Machine-learning estimates, not calculations

{"formula": "orthorhombic CaPtO3 (010)/orthorhombic Cu2HgSiS4 (010) junction", "xc": "estimated r2SCAN+rVV10", "work of separation [J/m²]": 0.89}
{"formula": "P4132 Ta3Al2C(100) on I41/amd WB(001)", "xc": "estimated r2SCAN+rVV10", "work of separation [J/m²]": 4.34}
{"formula": "orthorhombic TiGe2 (010)/orthorhombic Rh2S3 (100) junction", "xc": "estimated r2SCAN+rVV10", "remark": "this method failed a lab check: work of separation", "work of separation [J/m²]": 1.76}
{"formula": "hexagonal FeSn (0001)/hexagonal ThNi2 (0001) junction", "xc": "estimated r2SCAN+rVV10", "work of separation [J/m²]": 3.78}
{"formula": "orthorhombic ZrSi2 (021)/hexagonal Cr2AlC (0001) junction", "xc": "estimated r2SCAN+rVV10", "work of separation [J/m²]": 4.4}
{"formula": "R-3c LaCuO3(10-14) on F-43m ZnTe(110)", "xc": "estimated r2SCAN+rVV10", "remark": "this method failed a lab check: work of separation", "work of separation [J/m²]": 0.8}
{"formula": "tetragonal BaTe3 (100)/tetragonal Ca4As2O (101) junction", "xc": "estimated r2SCAN+rVV10", "work of separation [J/m²]": 1.06}
{"formula": "tetragonal Mo5Ge3 (110)/tetragonal NbRu (111) junction", "xc": "estimated r2SCAN+rVV10", "work of separation [J/m²]": 4.21}
{"formula": "Ca(111) on MgB2(10−11) (aluminium diboride structure)", "xc": "estimated r2SCAN+rVV10", "remark": "this method has passed no lab check, and failed one on pairs that react", "work of separation [J/m²]": 1.79}
{"formula": "Fm-3m CaF2(110) on Fd-3m Ge(100)", "xc": "estimated r2SCAN+rVV10", "work of separation [J/m²]": 0.41}
{"formula": "P-3m1 Ag2F(10-10) on P212121 BaGeO3(001)", "xc": "estimated r2SCAN+rVV10", "remark": "this method failed a lab check: work of separation", "work of separation [J/m²]": 1.04}
{"formula": "hexagonal MoC (10-10)/orthorhombic SrCaGe (100) junction", "xc": "estimated r2SCAN+rVV10", "remark": "this method failed a lab check: work of separation", "work of separation [J/m²]": 1.43}
{"formula": "rhombohedral GaF3 (10-14)/rhombohedral KBiS2 (11-20) junction", "xc": "estimated r2SCAN+rVV10", "work of separation [J/m²]": 0.83}
{"formula": "Cmc21 K2S3(100) on P42/nmc HfO2(100)", "xc": "estimated r2SCAN+rVV10", "work of separation [J/m²]": 0.77}
{"formula": "tetragonal NbAs (101)/cubic Cs (100) junction", "xc": "estimated r2SCAN+rVV10", "work of separation [J/m²]": 1.41}
{"formula": "F-43m GaP(100) on P-4m2 AlInP2(001) [zincblende (100)]", "xc": "estimated r2SCAN+rVV10", "work of separation [J/m²]": 2}
{"formula": "Fm-3m Co2MnSi(110) on Pm-3n Mo3Ge(110)", "xc": "estimated r2SCAN+rVV10", "work of separation [J/m²]": 4.44}
{"formula": "cubic ZrCoBi (110)/monoclinic Cu2SiSe3 (010) junction", "xc": "estimated r2SCAN+rVV10", "work of separation [J/m²]": 1.7}
{"formula": "tetragonal ThSiO4 (100)/orthorhombic Y3TaO7 (110) junction", "xc": "estimated r2SCAN+rVV10", "work of separation [J/m²]": 1.95}
{"formula": "cubic LaRu2 (111)/orthorhombic TlF (001) junction", "xc": "estimated r2SCAN+rVV10", "remark": "this method failed a lab check: work of separation", "work of separation [J/m²]": 1.71}
{"formula": "hexagonal WN (10-12)/orthorhombic ZrSi2 (021) junction", "xc": "estimated r2SCAN+rVV10", "work of separation [J/m²]": 3.89}
{"formula": "P63/mmc Ti(10-10) on P-62m Pd2Si(0001)", "xc": "estimated r2SCAN+rVV10", "work of separation [J/m²]": 4.14}
{"formula": "I4/mmm Ba2SnO4(001) on R-3m RbNdSe2(10-11)", "xc": "estimated r2SCAN+rVV10", "work of separation [J/m²]": 0.31}
{"formula": "P-31c Ti3O(10-10) on P21 Te2O5(001)", "xc": "estimated r2SCAN+rVV10", "remark": "this method failed a lab check: work of separation", "work of separation [J/m²]": 6.2}